Estimates for ideal, clean interfaces

Q: What does ML-estimated r2SCAN+rVV10 give for the Hf(0001)/NaErS2(10-14) interface (remark: this method failed a lab check: work of separation)?
A: The W_sep is 1.56 J m-2.

Q: What does ML-estimated r2SCAN+rVV10 give for Fm-3m Al(111) on Pm-3m YAg(111)?
A: The W_sep is 2.15 J m-2.

Task: estimate the ML-estimated r2SCAN+rVV10 result for Fm-3m Co2FeAl(111) on P21/m TaSe3(001).
Answer: W_sep 2.38 J m-2

Q: What does ML-estimated r2SCAN+rVV10 give for I4/mcm Fe2B(101) on P6/mmm YCu5(10-10)?
A: The W_sep is 3.13 J m-2.

Q: What does ML-estimated r2SCAN+rVV10 give for the Ta(110)/Au(110) interface?
A: The W_sep is 4.26 J m-2.

Task: estimate the ML-estimated r2SCAN+rVV10 result for the NiO(100)/ZnGa2O4(100) interface.
Answer: W_sep 1.33 J m-2

Task: estimate the ML-estimated r2SCAN+rVV10 result for the LaMg3(111)/CaHCl(001) interface (remark: this method failed a lab check: work of separation).
Answer: W_sep 0.27 J m-2

Task: estimate the ML-estimated r2SCAN+rVV10 result for the V-terminated V2AlC(0001)–Sb(0001) interface (remark: this method has passed no lab check, and failed one on pairs that react).
Answer: W_sep 2.22 J m-2

Task: estimate the ML-estimated r2SCAN+rVV10 result for the Hf3Ge2(110)/NaLuS2(0001) interface (remark: this method failed a lab check: work of separation).
Answer: W_sep 0.82 J m-2

Task: estimate the ML-estimated r2SCAN+rVV10 result for the Co2FeAl(100)/YMg(110) interface.
Answer: W_sep 3.39 J m-2

Task: estimate the ML-estimated r2SCAN+rVV10 result for the ZrRu(111)/Pt2Te3(0001) interface.
Answer: W_sep 2.33 J m-2

Q: What does ML-estimated r2SCAN+rVV10 give for the PtAl(100)/TiB(001) interface?
A: The W_sep is 3.29 J m-2.

Q: What does ML-estimated r2SCAN+rVV10 give for the FeRh(100)/CaZn2As2(0001) interface (remark: this method failed a lab check: work of separation)?
A: The W_sep is 2.2 J m-2.

Task: estimate the ML-estimated r2SCAN+rVV10 result for Fm-3m TbAs(100) on P-3m1 Nd2O2Se(01-11) (remark: this method failed a lab check: work of separation).
Answer: W_sep 0.96 J m-2

Q: What does ML-estimated r2SCAN+rVV10 give for R-3c CaCO3(10-11) on C2/m NiPS3(001)?
A: The W_sep is 0.34 J m-2.

Q: What does ML-estimated r2SCAN+rVV10 give for the TiB2(0001)/4H SiC(0001)A interface (remark: this method failed a lab check: work of separation)?
A: The W_sep is 5.65 J m-2.

Task: estimate the ML-estimated r2SCAN+rVV10 result for the YPt3(100)/hexagonal Co(10-11) interface.
Answer: W_sep 3.86 J m-2

Task: estimate the ML-estimated r2SCAN+rVV10 result for Fd-3m ScNi2(100) on P-6m2 NbN(10-10).
Answer: W_sep 3.19 J m-2

Task: estimate the ML-estimated r2SCAN+rVV10 result for the Mo2C(101)/PdGa(111) interface.
Answer: W_sep 3.56 J m-2

Q: What does ML-estimated r2SCAN+rVV10 give for the InTe(100)/Zr(10-10) interface?
A: The W_sep is 2.43 J m-2.

Task: estimate the ML-estimated r2SCAN+rVV10 result for the YAg(110)/CuTe(001) interface.
Answer: W_sep 1.47 J m-2

Task: estimate the ML-estimated r2SCAN+rVV10 result for the CuAlTe2(110)/BaSnO3(110) interface.
Answer: W_sep 1.66 J m-2

Task: estimate the ML-estimated r2SCAN+rVV10 result for the SnO2-terminated BaSnO3(001)–TiAl(101) interface (remark: this method failed a lab check: a work of adhesion's change between two substrates).
Answer: W_sep 3.13 J m-2

Task: estimate the ML-estimated r2SCAN+rVV10 result for the TmTl(111)/Ir(100) interface.
Answer: W_sep 4.14 J m-2

Q: What does ML-estimated r2SCAN+rVV10 give for the BaNbO3(100)/Ga2Te5(121) interface (remark: this method failed a lab check: work of separation)?
A: The W_sep is 1.21 J m-2.

Task: estimate the ML-estimated r2SCAN+rVV10 result for the Sr2Nb5O9(001)/InGaSb2(001) [zincblende (100)] interface (remark: this method failed a lab check: work of separation).
Answer: W_sep 1.08 J m-2

Q: What does ML-estimated r2SCAN+rVV10 give for the Nb5Si3(100)/SmRh(100) interface?
A: The W_sep is 4.43 J m-2.

Task: estimate the ML-estimated r2SCAN+rVV10 result for the TaAs(001)/DyCl3(001) interface (remark: this method failed a lab check: work of separation).
Answer: W_sep 0.64 J m-2

Task: estimate the ML-estimated r2SCAN+rVV10 result for Ce(111) on N-ended Ti3AlN(001) (antiperovskite structure) (remark: this method has passed no lab check, and failed one on pairs that react).
Answer: W_sep 2.48 J m-2

Task: estimate the ML-estimated r2SCAN+rVV10 result for the Mn2Au(110)/CdO(100) interface (remark: this method failed a lab check: work of separation).
Answer: W_sep 1.63 J m-2

Q: What does ML-estimated r2SCAN+rVV10 give for the PdTe2(0001)/ScTe(10-10) interface?
A: The W_sep is 0.52 J m-2.

Q: What does ML-estimated r2SCAN+rVV10 give for P21/m Ir4Si5(001) on P63/mmc Mg(10-10)?
A: The W_sep is 2.33 J m-2.